| Compound | Symmetry | Case | Method | Result |
|---|---|---|---|---|
| magnesium mercury telluride (MgHg<sub>2</sub>Te<sub>3</sub>) | Imm2, no. 44 | V<sub>Te</sub> migration, ion charge: 2, path: the easiest | ML-HSE06 on a learned potential's paths | activation barrier for hopping 0.91 eV |
| magnesium aluminum oxide (Mg<sub>2</sub>Al<sub>2</sub>O<sub>5</sub>) | I2<sub>1</sub>2<sub>1</sub>2<sub>1</sub>, no. 24 | - | ML-r²SCAN | electronic part of the relative permittivity (ε<sub>el</sub>) 2.94 |